Estimates, from a fitted model

# ML-estimated lattice constant a [ångströms]; ML-estimated Young's modulus [GPa]; ML-estimated thermal conductivity [W/(m K)]
GaHo3MgS7 (P63, hexagonal) 9.48, 90, 1.19
La2Ni14B (P42/mnm, tetragonal) 5.641, 180, 28.9
Ge2.92P0.08Os2 (P-4c2, tetragonal) 6.70, 230, 4.19
Cs(MnSi)2 (I4/mmm, tetragonal) 4.275, 62, 3.17
Ga2CuTe4 (Fd-3m) 7.53, 47, 2.30
Hg4SrGa2Te8 (F-43m) 9.65, 36, 0.438
MnCoCuNi (Fm-3m, cubic) 4.495, 160, 43.5
YMnGe3 (P63/mmc, hexagonal) 5.948, 130, 6.6
La0.35Sc0.35Y0.25Eu0.05AlO3 (R-3c) 6.48, 290, 4.44
Sr0.6K0.4O2 (I4/mmm, tetragonal) 4.113, 60, 1.76
Co3.96Fe0.04Nb2O9 (P-3c1, trigonal) 5.157, 150, 2.57
LiErCl4 (I41/a, tetragonal) 7.33, 33, 1.23
Rb3Si2Br9 (P63/mmc, hexagonal) 9.27, 16, 0.52
Mo3NZr3 (Fd-3m) 11.41, 220, 7.8
Pb0.5SSr0.5 (Fm-3m) 4.964, 75, 1.46
MgCd4Te5 (F-43m, cubic) 6.35, 36, 2.06